crystal, symmetry, method, shear modulus [GPa]
triclinic Ca3Sb3As2PO18, P-1, ML-r2SCAN+rVV10, 54
orthorhombic Ca3Ni2Zn9, Immm, ML-r²SCAN, 30
orthorhombic Ba2OSe, Pmmn, ML-r²SCAN, 19
rhombohedral Sr6O5Br2, R-3m, ML-r2SCAN+rVV10, 34
cubic CuAuHg, F-43m, ML-r2SCAN+rVV10, 13
orthorhombic Pd3Bi2Se4, Pbca, ML-GGA-PBEsol, 25
hexagonal Sc3MnZnGa3Fe4, P-6m2, ML-r²SCAN, 54
cubic Ta2MoIn, Fm-3m, ML-r²SCAN, 50
Ba6Sr9Hf7Ge2O33, P3, ML-r²SCAN, 77
monoclinic C12H2CuCl2N4, P2/c, ML-r2SCAN+rVV10, 10
triclinic K3Li2Ag3Ti4O12, P-1, ML-r2SCAN+U, 32
CaLa5Ag6, Cmmm, ML-r²SCAN, 18